Neural-network predictions for possibly hypothetical materials.

We ran ML-DFT (r2SCAN) on Ba2Mg9Al3 in I-4m2 and found that its ΔEf is -0.09 eV/atom.

We ran ML-DFT (r2SCAN) on BaAu4Ga in C2/m and found that its ΔEf is -0.48 eV/atom.

We ran ML-r2SCAN+U+rVV10 on Mg4VO5 in P-3m1 and found that its ΔEf is -2.88 eV/atom.

When La5Si2Ge2AsPd7 in Cmcm is calculated with ML-DFT (r2SCAN), the ΔEf is -1.04 eV/atom.

When Mg4IrCu3 in P4/mmm is calculated with ML-DFT (r2SCAN), the ΔEf is -0.16 eV/atom.

We ran ML-DFT (r2SCAN) on YNbI6 in P21/m and found that its ΔEf is -1.10 eV/atom.

We ran ML-DFT (r2SCAN) on BaSr3CaNi5 in P4/mmm and found that its ΔEf is 0.05 eV/atom.

When BaSr9Zn2O24 in Aea2 is calculated with ML-DFT (r2SCAN), the ΔEf is -1.86 eV/atom.